Estimated by a model fitted to DFT

hexagonal MnSb(10-10) on top of cubic FeRh(111)
functional: ML-predicted r2SCAN+rVV10
work of separation (WoS): 2.97 J/m^2